Machine-learning estimates for materials that may not exist (not first-principles results):

trigonal CsAgTeCl6 (P312, no. 149)
functional: ML-r²SCAN+rVV10
mean electron effective mass: 2.18 m_e

K2LiYTe4 (P2/m)
functional: ML-r²SCAN+rVV10
mean electron effective mass: 0.49 m_e

MgAsP (Cc)
functional: ML-r2SCAN
mean electron effective mass: 0.32 m_e

orthorhombic Cs2HfTe3 (Cmcm, no. 63)
functional: ML-r²SCAN+rVV10
mean electron effective mass: 0.58 m_e

Hf3Zr3O10Se2 (P21/c)
functional: ML-r²SCAN+rVV10
mean electron effective mass: 1.34 m_e

triclinic C9H11CuO2S (P-1, no. 2)
functional: ML-r²SCAN+rVV10
mean electron effective mass: 4.6 m_e

monoclinic BaBi2SnS6 (P21/m, no. 11)
functional: ML-r2SCAN
mean electron effective mass: 0.47 m_e

monoclinic RbUBr5 (C2/c, no. 15)
functional: ML-r²SCAN+U+rVV10
mean electron effective mass: 18.9 m_e

monoclinic LiTl2TaTe4 (C2, no. 5)
functional: ML-r²SCAN+rVV10
mean electron effective mass: 0.86 m_e

Y7Ag3Te12 (C2/m)
functional: ML-r²SCAN+rVV10
mean electron effective mass: 0.49 m_e

orthorhombic K4Ge9Sb3As9F3 (Pnma, no. 62)
functional: ML-r²SCAN+rVV10
mean electron effective mass: 0.49 m_e

Cs3GaBiSe4 (P31c)
functional: ML-r2SCAN
mean electron effective mass: 1.25 m_e

tetragonal Rb2CuVO4 (P-4, no. 81)
functional: ML-r2SCAN
mean electron effective mass: 5.0 m_e

trigonal SrCo2F6 (P-31m, no. 162)
functional: ML-r²SCAN+U
mean electron effective mass: 24.7 m_e

monoclinic C8H12Tl2FeN4O2S2 (P21/c, no. 14)
functional: ML-r²SCAN+rVV10
mean electron effective mass: 3.9 m_e

triclinic Cs2KPa3P6 (P-1, no. 2)
functional: ML-r²SCAN+rVV10
mean electron effective mass: 6.8 m_e

orthorhombic Bi2RuO5 (Pnma, no. 62)
functional: ML-r²SCAN+rVV10
mean electron effective mass: 2.05 m_e

orthorhombic Mg2(SeO3)(SeO4) (P2221, no. 17)
functional: ML-r²SCAN+U+rVV10
mean electron effective mass: 2.60 m_e

orthorhombic Ba2Y2O5 (Pbam, no. 55)
functional: ML-HSE06 with spin-orbit coupling where it matters, over all directions
mean electron effective mass: 0.72 m_e

cubic Y2Ru2O7 (Fd-3m, no. 227)
functional: ML-r2SCAN
mean electron effective mass: 1.30 m_e

Na3(AsF6)Cl2 (Pm)
functional: ML-r2SCAN
mean electron effective mass: 1.08 m_e

cubic Rb2BiPuO6 (Fm-3m, no. 225)
functional: ML-r²SCAN+U
mean electron effective mass: 9.3 m_e

MgCd4Se5 (P3m1)
functional: ML-r2SCAN
mean electron effective mass: 0.132 m_e

rhombohedral Cs6HgF8 (R-3, no. 148)
functional: ML-r2SCAN
mean electron effective mass: 0.95 m_e